compound; space group; system; functional; remark; result
HgN₆As; P3, #143; -; ML-r²SCAN+rVV10; -; energy of formation 0.26 eV per atom
amorphous Ge20Si13S67; -; -; ML-r²SCAN+D3; a learned potential made the glass; formation energy -0.40 eV/atom
PtP(112̄2); P6₃/mmc, #194; -; ML-DFT-r2SCAN; -; work function 5.11 eV
AlVCrFe5Co; Immm; -; ML-DFT-r2SCAN; -; energy of formation -0.05 eV per atom
Sr3Mo2O7; I4/mmm; -; ML-DFT-r2SCAN; -; bulk modulus 158 GPa
Ta₆CsSb₁₂C₉O₆; P3̄1m, #162; -; ML-DFT-r2SCAN; -; bulk modulus 44.4 GPa
Sn₃NiRb₃As₉P₆(102); I4̄2m, #121; -; ML-RPBE; -; adsorption energy of O by RPBE 0.28 eV
BAs; F-43m; interstitial As; ML-DD-RSH-CAM; further charges may be stable; transition level above valence band (0/-1) 1.12 eV
In–Ge–S glass (12 at.% In, 53 at.% Ge and 35 at.% S); -; -; ML-DFT-r2SCAN; a learned potential made the glass; static dielectric constant 24.1
film of MoSi2-type OsAl₂(101) on cubic Si(111), lattice match 2; -; -; ML-r²SCAN+rVV10; this method failed a lab check; work of separation 3.01 J/m²
lutetium silicon zirconium boron oxide glass (Si/(Lu+Si+Zr+B) = 0.39, Zr/(Lu+Si+Zr+B) = 0.1, B/(Lu+Si+Zr+B) = 0.08); -; -; ML-r²SCAN+rVV10; a learned potential made the glass; formation energy -3.35 eV/atom
Ag3Mo on amorphous Al2O3 with 2 O/nm² between them; -; -; ML-DFT-r2SCAN; a learned potential made the glass; unrelaxed work of separation 1.53 J/m²
Pd₂Ga₄Zn₂Lu₂O₁₅; C2/m, #12; -; ML-DFT-HSE06; -; predicted band gap 2.92 eV
Hf0.63Zr0.26La0.11O0.778N0.778 glass; -; -; ML-r²SCAN+rVV10; a learned potential made the glass; density 8.39 g/cm³
Na3Ag9W2O12; C2/m; at 300 K; ML-DFT-r2SCAN; -; isotopically pure lattice thermal conductivity 1.10 W/(m K)
magnesiochromite (Cr₂MgO₄); -; (311) surface; an ML model of the study of adsorption in HSE06+D4 (starting from r²SCAN+rVV10's structures); -; adsorption energy of CO by HSE06+D4 -1.01 eV
film of cubic BaF₂(111) on orthorhombic RuP₂(101); -; -; ML-r²SCAN+rVV10; this method failed a lab check; work of separation 0.57 J/m²
HfYN₂; R3̄m, #166; -; ML-DFT-r2SCAN; without LO-TO splitting; top optical phonon 557 cm⁻¹
Li₂In₆SiPt₁₂; Ibam, #72; -; ML-DFT-r2SCAN; -; bulk modulus 159 GPa
orthorhombic FeP₂(010) grown on rhombohedral Ba₃Nb₂O₈(0001); -; -; ML-r²SCAN+rVV10 with HSE06 band edges; -; valence offset (film less substrate) -0.14 eV
P₂SeS₆; R3, #146; -; ML-r²SCAN+rVV10; -; mean electron mass 2.26 electron masses
Ga₇MgBa₂; P4̄m2, #115; -; ML-DFT-HSE06; -; predicted band gap 0.00 eV
film of cubic SrHg(110) on monoclinic SrBi₂O₄(100); -; -; ML-r²SCAN+rVV10; this method failed a lab check; work of separation 0.64 J/m²
Cu₁₈Mn₃Ti₂Sc; R3̄, #148; -; ML-DFT-r2SCAN; -; shear modulus 52 GPa
C₃H₁₄FSi₂KN₂O₇; P1̄, #2; -; ML-r²SCAN+rVV10; -; mean electron mass 0.77 electron masses
film of 3C-Ag(111) on rhombohedral ScBO₃(101̄4); -; -; ML-r²SCAN+rVV10; this method failed a lab check; work of separation 0.61 J/m²
TiLi₂Ag₂Te₄; I4̄2m, #121; -; ML-DFT-HSE06; -; electronic permittivity 6.41
GaInRa₂O₅; Imma, #74; potassium on the radium site (KRa); ML-r²SCAN with HSE06 band edges; further charges may be stable; transition level above valence band (0/-1) 0.29 eV
amorphous Si₀.₈Ca₀.₂O₁.₈ in contact with GaN; -; -; ML-r²SCAN with hybrid band edges; "a learned potential made the glass; this method failed a lab check"; electron barrier 3.57 eV
Os2HfSn; Fm-3m; (111) surface; ML-DFT-r2SCAN; -; ionization potential 3.99 eV
amorphous Y48Si39La13 oxynitride with 32% N; -; -; ML-DFT-HSE06; a learned potential made the glass; predicted gap with tail states 4.10 eV
PtCaO₃; R3̄, #148; -; ML-r²SCAN, quasi-harmonic to first order; -; mean linear thermal expansion at 300 K by r2SCAN 5.4 10⁻⁶/K